Surrogate-model predictions

compound, symmetry, system, theory, remark, result
rutile titanium(IV) oxide, P4_2/mnm, zirconium-fluorine pair (Zr_Ti–F_i), ML-hybrid DFT (HSE06), -, E_b for Zr_Ti^0 + F_i^+ → (Zr_Ti-F_i)^+ (positive means attraction) 0.04 eV
HfO2, Pca21, Te on O's site next to interstitial Mn, ML-estimated hybrid DFT (HSE06), shallow levels aren't counted, (3-/4-) thermodynamic transition level above the valence band edge 6.01 eV
zinc-blende boron monoarsenide, -, arsenic-vacancy pair (As_B–V_As), estimated hybrid DFT (HSE06), -, E_b for As_B^0 + V_As^- → (As_B-V_As)^- (positive means attraction) 2.92 eV
θ-aluminium oxide, -, "As_i diffusion, q=+1", ML-estimated DFT (r2SCAN), -, migration barrier 0.5 eV
sphalerite zinc monoselenide, -, tungsten-cobalt pair (W_Zn–Co_i), ML-hybrid DFT (HSE06), -, E_b for W_Zn^0 + Co_i^+ → (W_Zn-Co_i)^+ (positive means attraction) 0.42 eV
bixbyite indium sesquioxide, Ia-3, nitrogen-potassium pair (N_O–K_i), ML-predicted hybrid DFT (HSE06), -, E_b for N_O^- + K_i^+ → (N_O-K_i)^0 (positive means attraction) 0.5 eV
rutile germanium oxide, -, "B_i diffusion, q=-1", estimated DFT (r2SCAN), -, migration barrier 1.71 eV
A-lanthanum(III) oxide, -, lithium-nickel pair (Li_La–Ni_La), estimated hybrid DFT (HSE06), -, E_b for Li_La^2- + Ni_La^2- → (Li_La-Ni_La)^4- (positive means attraction) -0.08 eV
zinc-blende gallium monophosphide, -, magnesium-zirconium pair (Mg_Ga–Zr_Ga), surrogate hybrid DFT (HSE06), shallow levels aren't counted, acceptor ionization energy (0/-) 2.14 eV
Si, Fd-3m, "N migration by the interstitial mechanism, diamond-cubic, charge 0", estimated DFT (r2SCAN), -, migration barrier 0.95 eV
alpha-quartz silicon(IV) oxide, P3_221, tellurium-vacancy pair (Te_O–V_O), ML-estimated hybrid DFT (HSE06), -, E_b for Fermi level at the conduction band minimum (positive means attraction) 1.45 eV
3C-carborundum, F-43m, boron-bismuth pair (B_C–Bi_Si), ML-hybrid DFT (HSE06), -, E_b for B_C^0 + Bi_Si^+ → (B_C-Bi_Si)^+ (positive means attraction) 0.63 eV
monoclinic zirconium oxide, P2_1/c, tantalum-zinc pair (Ta_Zr–Zn_Zr), ML-hybrid DFT (HSE06), shallow levels aren't counted, (-/2-) thermodynamic transition level above the valence band edge 4.99 eV
2H-molybdenum(IV) sulfide, -, phosphorus-zirconium pair (P_S–Zr_Mo), ML-estimated hybrid DFT (HSE06), -, E_b for neutral defects (positive means attraction) 0.17 eV
cubic yttrium(III) oxide, Ia-3, iron-sodium pair (Fe_Y–Na_i), estimated hybrid DFT (HSE06), shallow levels aren't counted, (-/2-) thermodynamic transition level below the conduction band edge 0.04 eV
monoclinic gallia, -, calcium-fluorine pair (Ca_Ga–F_i), ML-estimated hybrid DFT (HSE06), -, E_b for Ca_Ga^- + F_i^0 → (Ca_Ga-F_i)^- (positive means attraction) 0.67 eV
diamond-cubic germanium, Fd-3m, tellurium-chlorine pair (Te_Ge–Cl_i), estimated hybrid DFT (HSE06), -, E_b for Te_Ge^2+ + Cl_i^+ → (Te_Ge-Cl_i)^3+ (positive means attraction) -0.48 eV
wurtzite aluminium nitride, P6_3mc, indium-vacancy pair (In_Al–V_Al), ML-hybrid DFT (HSE06), shallow levels aren't counted, acceptor ionization energy (0/-) 1.93 eV
zinc-blende ZnS, F-43m, scandium-hydrogen pair (Sc_Zn–H_i), ML-hybrid DFT (HSE06), -, E_b for Sc_Zn^+ + H_i^- → (Sc_Zn-H_i)^0 (positive means attraction) 1.14 eV
rock-salt magnesium monoxide, -, "vacancy-assisted diffusion of substitutional chlorine on oxygen sites, q=+1", ML-DFT (r2SCAN), -, migration barrier 4.84 eV
CaF2, Fm-3m, "Ni migration by the interstitial mechanism, fluorite-type, charge +1", estimated hybrid DFT (HSE06), -, migration barrier 1.64 eV
zinc-blende gallium monoarsenide, -, antimony-silicon pair (Sb_Ga–Si_Ga), surrogate hybrid DFT (HSE06), shallow levels aren't counted, (3+/2+) thermodynamic transition level above the valence band edge 1.16 eV
beta-trisilicon tetranitride, -, gallium-zinc pair (Ga_Si–Zn_Si), surrogate hybrid DFT (HSE06), -, E_b for Ga_Si^- + Zn_Si^- → (Ga_Si-Zn_Si)^2- (positive means attraction) -0.38 eV
wurtzite ZnO, P63mc, Mn on Zn's site next to a vacancy of Zn, ML-predicted hybrid DFT (HSE06), -, E_b for neutral defects (positive means attraction) 1.5 eV